At the ML-r2SCAN+rVV10 and r2SCAN level, C10H16CdBr2O4Te4 (space group P-1) shows a highest polar longitudinal frequency of 3185 cm-1. According to ML-r²SCAN, orthorhombic IrPdSi$_{2}$ (space group Pmc2$_{1}$, #26) has a daylight through a 10 nm film of 28 %. According to ML-r²SCAN, orthorhombic AlLaNO$_{5}$SrTa (space group Imm2, #44) has a largest shear thickness coupling k2 of 3 %. At the ML-r²SCAN level, orthorhombic Ag$_{16}$Cu$_{6}$Ga$_{5}$Mn$_{3}$ (space group Fddd, #70) shows a magnetisation of 0.04 T. At the ML-r²SCAN level, tetragonal GaGeRh$_{4}$Sc$_{2}$ (space group P4/mmm, #123) shows a reflectance (450 nm) of 41 %. According to ML-r2SCAN+rVV10, rhombohedral Cu$_{3}$Ir$_{2}$O$_{13}$Sn$_{4}$ (space group R3, #146) has a net magnetic moment of 0.01 μB per atom. At the ML-r²SCAN level, cubic Cu$_{8}$Dy$_{3}$Mg$_{4}$Ni$_{3}$ (space group F-43m, #216) shows a bulk over shear modulus of 2.6. At the ML-r²SCAN level, monoclinic B$_{2}$O$_{47}$Sr$_{23}$W$_{7}$ (space group C2/m, #12) shows a hole polaron mass of 16 m_e.